Machine-learning estimates, not calculations

Pd(001) on Ni2B(101) (CuAl2 structure) by surrogate r²SCAN+rVV10 (remark: this method has passed no lab check, and failed one on pairs that react) → work of separation 3.94 J/m²
monoclinic CoGe(100) on a monoclinic Hf₂Te(100) substrate by surrogate r²SCAN+rVV10 → work of separation 2.49 J/m²
monoclinic Ga₂O₃(100) on a pyrite-type PtAs₂(100) substrate by surrogate r²SCAN+rVV10 → work of separation 0.46 J/m²
monoclinic Pt₃Si(110) on a monoclinic Pd₅B₂(201) substrate by surrogate r²SCAN+rVV10 → work of separation 3.21 J/m²
cubic HfN(100) on a monoclinic NbTe₂(10-1) substrate by surrogate r²SCAN+rVV10 → work of separation 0.96 J/m²
orthorhombic Y₄C₅(010) on an orthorhombic NiGe(011) substrate by surrogate r²SCAN+rVV10 → work of separation 2.44 J/m²
interface between CoAl(110) and Ga₂O₃(010) (β-gallia structure) by surrogate r²SCAN+rVV10 (remark: this method failed a lab check: a work of adhesion's change between two substrates) → work of separation 2.61 J/m²
cubic Mo₃Si(100) on a tetragonal V₅Si₃(100) substrate by surrogate r²SCAN+rVV10 → work of separation 5.34 J/m²